# Machine-learning estimates for real and hypothetical materials (not calculations)

We ran ML-r²SCAN on TiYSbO<sub>6</sub> (P2/m) and found that its CBM effective mass is 1.43 m₀. We ran ML-r2SCAN+rVV10 on TcK<sub>2</sub>Cl<sub>3</sub>OF<sub>2</sub> (P2<sub>1</sub>/c) and found that its CBM effective mass is 23.8 m₀. When SnV<sub>8</sub>P<sub>12</sub>O<sub>48</sub> (P1) is calculated with ML-r2SCAN+U, the CBM effective mass is 19.1 m₀. When spodiosite-type CrCa<sub>2</sub>O<sub>4</sub>Cl is calculated with ML-r2SCAN+U, the CBM effective mass is 4.3 m₀. We ran ML-r2SCAN+rVV10 on Cs3RbLi2As2 (P3m1) and found that its CBM effective mass is 0.242 m₀. We ran ML-r²SCAN on Cs2Mg2CoO4 (P-1) and found that its CBM effective mass is 0.79 m₀. When Bi<sub>2</sub>Zn<sub>2</sub>O<sub>2</sub>Se<sub>3</sub> (C2/m) is calculated with ML-r²SCAN, the CBM effective mass is 0.38 m₀. When NiLuO<sub>4</sub>·H<sub>2</sub>O (C2/c) is calculated with ML-r2SCAN+U, the CBM effective mass is 3.4 m₀. When rhombohedral HgZr(BO₃)₂ (R-3) is calculated with ML-r²SCAN, the CBM effective mass is 0.70 m₀. We ran ML-r²SCAN on Ag<sub>2</sub>SiSe<sub>3</sub> (Cc) and found that its CBM effective mass is 0.168 m₀. When WMgBa<sub>2</sub>N<sub>4</sub> (Pmmn) is calculated with ML-r²SCAN, the CBM effective mass is 0.70 m₀. When Na2LaTbP4S12 (P-1) is calculated with ML-r2SCAN+rVV10, the CBM effective mass is 4.1 m₀. We ran ML-r²SCAN on NiCoTaHfSi<sub>2</sub> (R3m) and found that its CBM effective mass is 1.11 m₀. We ran ML-r²SCAN on Ta<sub>18</sub>IrLi<sub>17</sub>O<sub>36</sub> (P-3m1) and found that its CBM effective mass is 2.8 m₀. When ZrBaGe<sub>2</sub>O<sub>7</sub> (C2) is calculated with ML-r²SCAN, the CBM effective mass is 0.51 m₀. When Pb<sub>12</sub>H<sub>19</sub>NO<sub>6</sub> (P2<sub>1</sub>) is calculated with ML-r2SCAN+rVV10, the CBM effective mass is 0.62 m₀.